Estimated by a model fitted to DFT

When S on O's site next to Sr on Al's site in alpha-Al2O3 [R-3c] is calculated with ML-estimated HSE06, the binding energy (positive if they attract) (S_O(+1) + Sr_Al(-1) → S_O–Sr_Al(0)) is 1.23 eV.
When a Cl–As defect pair (Cl(Si)–As(Si)) in 4H-silicon carbide is calculated with surrogate HSE06 (remark: shallow levels aren't counted), the transition level above valence band (+1/0) is 2.09 eV.
When N on O's site next to interstitial Cl in Si2N2O [Cmc21] is calculated with estimated HSE06, the binding energy (positive if they attract) (N_O(-1) + Cl_i(-1) → N_O–Cl_i(-2)) is -0.29 eV.
We ran ML-predicted r²SCAN on Nb migration by the vacancy mechanism in Sc2O3 [Ia-3] (bixbyite, on Sc's site, paired with a vacancy of Sc, charge -1) and found that its migration barrier is 3.28 eV.
When a vacancy–Fe defect pair (Va(Al)–Fe(Al)) in rhombohedral lanthanum aluminate is calculated with ML-HSE06 (remark: shallow levels aren't counted), the transition level above valence band (-1/-2) is 1.14 eV.
When a Zr–P defect pair (Zr(Mo)–P(Mo)) in molybdenite (molybdenum disulfide) [P63/mmc] is calculated with ML-HSE06, the binding energy (positive if they attract) (P_Mo(-1) + Zr_Mo(-2) → P_Mo–Zr_Mo(-3)) is -0.53 eV.
When a Si–Re defect pair (Si(Ga)–Re(Ga)) in wurtzite gallium nitride is calculated with ML-HSE06 (remark: shallow levels aren't counted), the transition level above valence band (+3/+2) is 1.1 eV.
When interstitial Se (Se(i)) diffusion in zirconium silicate [I41/amd] (zircon-type, net charge 0) is calculated with surrogate HSE06, the migration barrier is 0.42 eV.
We ran ML-HSE06 on a Ni–C defect pair (Ni(i)–C(i)) in beta-gallium oxide [C2/m] (remark: shallow levels aren't counted) and found that its transition level above valence band (+4/+3) is 1.63 eV.
When interstitial W (W(i)) diffusion in cuprous oxide [Pn-3m] (cuprite, net charge +4) is calculated with surrogate r²SCAN, the migration barrier is 1.04 eV.
When Hf on Si's site next to S on O's site in α-quartz SiO2 [P3221] is calculated with surrogate HSE06, the binding energy (positive if they attract) (Hf_Si(0) + S_O(0) → Hf_Si–S_O(0)) is 0.08 eV.
When Zr migration by the interstitial mechanism in BAs [F-43m] (zinc-blende, charge 0) is calculated with ML-estimated r²SCAN, the migration barrier is 2.71 eV.
When a Ni–Fe defect pair (Ni(i)–Fe(Al)) in 2H-aluminum nitride is calculated with ML-estimated HSE06, the binding energy (positive if they attract) (Fermi level at the valence band's top) is -0.2 eV.
When a Sn–Mn defect pair (Sn(Hf)–Mn(Hf)) in monoclinic hafnium oxide is calculated with estimated HSE06, the binding energy (positive if they attract) (Mn_Hf(-2) + Sn_Hf(0) → Mn_Hf–Sn_Hf(-2)) is 0.09 eV.
We ran surrogate HSE06 on a P–Al defect pair (P(O)–Al(Hf)) in ordered Hf0.5Zr0.5O2 [Pc] (an ordered alloy) and found that its binding energy (positive if they attract) (Al_Hf(-1) + P_O(+5) → Al_Hf–P_O(+4)) is 3.21 eV.
When a C–As defect pair (C(O)–As(O)) in hexagonal lanthanum oxide is calculated with estimated HSE06, the binding energy (positive if they attract) (As_O(+2) + C_O(+6) → As_O–C_O(+8)) is -0.48 eV.
When interstitial Pd (Pd(i)) diffusion in gallium phosphide [F-43m] (zinc-blende, net charge 0) is calculated with ML-estimated HSE06, the migration barrier is 0.47 eV.
When interstitial Sn (Sn(i)) diffusion in YAG [Ia-3d] (garnet, doubly positive) is calculated with ML-predicted r²SCAN, the migration barrier is 1.12 eV.
We ran estimated HSE06 on a Zn–Mn defect pair (Zn(i)–Mn(i)) in zincite (zinc oxide) and found that its binding energy (positive if they attract) (Fermi level at the valence band's top) is -2.08 eV.
When a Mg–C defect pair (Mg(Si)–C(Si)) in beta-silicon nitride [P63/m] is calculated with ML-HSE06 (remark: shallow levels aren't counted), the transition level below conduction band (-2/-4) is 0.71 eV.
When interstitial Sb (Sb(i)) diffusion in calcium fluoride [Fm-3m] (fluorite-type, singly positive) is calculated with ML-estimated r²SCAN, the migration barrier is 1.17 eV.
When a Li–H defect pair (Li(i)–H(i)) in monoclinic zirconia is calculated with ML-estimated HSE06, the binding energy (positive if they attract) (between neutral defects) is 2.61 eV.
We ran ML-predicted HSE06 on interstitial Hf (Hf(i)) diffusion in tin monoxide [P4/nmm] (tetragonal, doubly positive) and found that its migration barrier is 1.48 eV.
We ran estimated HSE06 on B on Ge's site next to interstitial Fe in zinc-blende SiGe [F-43m] (an ordered alloy) and found that its binding energy (positive if they attract) (between neutral defects) is 1.03 eV.